In place of calculations or measurements, all entries below give a machine-learned model's estimate of what the named method would yield. Some random noise has been added.

The bulk-to-interface transfer energy (dopant energy at the best interface site minus that in the semiconductor) obtained with surrogate r2SCAN for an interstitial Co atom sitting between the Mo3Ge (A15) film and the Si(001) surface (remark: an idealized interface) is about -2.35 eV.
Q: What is the surrogate r2SCAN minimum segregation energy (interface minus semiconductor interior, at the most favourable site) for the Ni2Ga3/Ge(001) interface with the C-on-Ge substitution (remark: an idealized interface)? A: about -0.8 eV.
The bulk-to-interface transfer energy (dopant energy at the best interface site minus that in the semiconductor) for an extra vanadium atom between lattice sites at the buried interface of TiPdGe-covered Si(001) (remark: an idealized interface), according to surrogate r2SCAN, is -2.27 eV.
According to surrogate r2SCAN, the best-site segregation energy (interface minus semiconductor interior) for Ga occupying one Si site at the interface that Si(001) forms with RhSn2 (remark: an idealized interface) equals -1.4 eV.
System: the H_i defect located at the Si(001)/NiGe boundary (remark: an idealized interface); functional: surrogate r2SCAN; dopant segregation energy: about -0.9 eV.
The interfacial segregation energy (energy at the preferred interface site, taking the semiconductor interior as zero) for an interface between Sc2Pt (relaxed from COD 2106085) and Si(110) containing a single P atom replacing Si (remark: an idealized interface), according to surrogate r2SCAN, is about -0.6 eV.
For reference, the surrogate r2SCAN interface segregation energy (lowest-energy interface site minus semiconductor bulk site) for an extra Pt atom between lattice sites at the SiGe(001) face beneath a layer of amorphous Dy2O3 (remark: an idealized interface; a learned potential made the glass) is -1.4 eV.
This section concerns substitutional Mg on the Si site at an interface site in the HfGe/Si(111) stack (remark: an idealized interface), whose segregation energy (energy change on moving the dopant from inside the semiconductor to its most stable interface site) in surrogate r2SCAN is -3.35 eV.
The short answer is that the surrogate r2SCAN dopant segregation energy (positive if the dopant prefers the semiconductor interior to every interface site) for one Co atom in an interstitial position at the Si(111) face beneath a layer of HfGe (FeB type) (remark: an idealized interface) is -2.62 eV.
